Si4InSn12 (Im-3) by ML-r2SCAN => average interband dielectric loss factor ε″ over the 800–2500 nm band 66
Zr2MoCa (P4/mmm) by ML-r2SCAN => average interband dielectric loss factor ε″ over the 800–2500 nm band 32
Sb3CuAl2N (Fd-3m) by ML-r2SCAN => average interband dielectric loss factor ε″ over the 800–2500 nm band 28
Nb3V8Zn (P3m1) by ML-r2SCAN => average interband dielectric loss factor ε″ over the 800–2500 nm band 60
LuNb4O8 (P-6m2) by ML-r2SCAN => average interband dielectric loss factor ε″ over the 800–2500 nm band 0
La3Zn2GaAgRh6 (I-43m) by ML-r2SCAN => average interband dielectric loss factor ε″ over the 800–2500 nm band 35
Sr2Pd3GaSn4 (P-4m2) by ML-r2SCAN => average interband dielectric loss factor ε″ over the 800–2500 nm band 30
Fe2Rh5La (Pbam) by ML-r2SCAN => average interband dielectric loss factor ε″ over the 800–2500 nm band 58
PdTiRh (P4/nmm) by ML-r2SCAN => average interband dielectric loss factor ε″ over the 800–2500 nm band 32
Mg2TiNiCu2Al3 (Amm2) by ML-r2SCAN => average interband dielectric loss factor ε″ over the 800–2500 nm band 46
Pa2GeN (P63/mmc) by ML-r2SCAN => average interband dielectric loss factor ε″ over the 800–2500 nm band 35
La2AgCu2 (C2/m) by ML-r2SCAN => average interband dielectric loss factor ε″ over the 800–2500 nm band 49
TiAg5 (C2/m) by ML-r2SCAN => average interband dielectric loss factor ε″ over the 800–2500 nm band 39
Ca4Al2Cu3Pd8Au3 (P1) by ML-r2SCAN => average interband dielectric loss factor ε″ over the 800–2500 nm band 40
Mg3Ag4Zn (I4/mmm) by ML-r2SCAN => average interband dielectric loss factor ε″ over the 800–2500 nm band 12
La3BiAu2 (P4/mmm) by ML-r2SCAN => average interband dielectric loss factor ε″ over the 800–2500 nm band 29